# Approximate values from a learned model for known or invented materials

Calculations on Cu(110) [Fm-3m] deposited on LaYO3(100) [Pnma] with ML-r2SCAN+rVV10 (remark: this method failed a lab check) yield an ideal work of separation (W_sep) of 1.46 J/m².
With ML-r2SCAN+rVV10, we obtain for TiN(100) [Fm-3m] deposited on Co(100) [Fm-3m] (remark: this method failed a lab check) an ideal work of separation (W_sep) of 2.51 J/m².